# Learned estimates of DFT results (not calculations)

Within ML-SCAN, Sr2BeP2 (Ibam, #72) is found to have a predicted band gap E_g of 1.1 eV.
Within ML-DFT (r2SCAN), Al12Co88 glass (remark: a learned potential made the glass; the modulus is about 15% above a fully relaxed glass's) is found to have a modulus of elasticity in tension of 156 GPa.
Within ML-r2SCAN+rVV10 with HSE06 band edges, Pnma YScO3(110) on P21/m HfSe3(001), fit 2 is found to have an E_v(YScO3) - E_v(HfSe3) of -0.5 eV.
Within ML-r2SCAN with HSE06 band edges, a F-for-O substitution (FO) in Bi3SbO7 (P-1, #2) (in the growth regime where the defect forms most readily) (remark: further charges may be stable) is found to have a formation energy with the Fermi level at midgap of 0.0 eV.